Machine-learning estimates, not calculations

C in place of one O atom paired with a Co interstitial in ferroelectric orthorhombic HfO2 was studied in ML-HSE06 (remark: shallow levels aren't counted), where its transition level for -1/-2 relative to the VBM equals 5 eV. Migration of interstitial oxygen in SiC in F-43m (3C, charge +2) was studied in ML-r2SCAN, where its migration barrier equals 3.59 eV. Within ML-predicted HSE06, the Si_Al-Cr_i pair in α-Al2O3 is found to have a binding energy (positive if they attract) (Si_Al(+1) + Cr_i(-1) → Si_Al–Cr_i(0)) of 1.69 eV. Within surrogate HSE06, C on O's site next to interstitial Fe in β-Ga2O3 (remark: shallow levels aren't counted) is found to have a transition level above valence band (+5/+4) of 1.56 eV. Within estimated HSE06, a Be atom occupying a C site next to substitutional Ga on the C sublattice in diamond is found to have a binding energy (positive if they attract) (Be_C(-1) + Ga_C(-1) → Be_C–Ga_C(-2)) of 0.01 eV. The N_O-Na_Zr complex in m-ZrO2 was studied in ML-estimated HSE06 (remark: shallow levels aren't counted), where its ε(-2/-4) referenced to the valence band edge equals 2.83 eV. Hf on Sn's site next to Li on Sn's site in rutile SnO2 in P42/mnm was studied in ML-HSE06, where its pair binding energy (Hf_Sn(0) + Li_Sn(-1) → Hf_Sn–Li_Sn(-1)) equals 0.73 eV. Y on Si's site next to interstitial O in alpha-quartz SiO2 in P3221 was studied in estimated HSE06, where its binding energy (positive if they attract) (Y_Si(-1) + O_i(0) → Y_Si–O_i(-1)) equals 0.86 eV.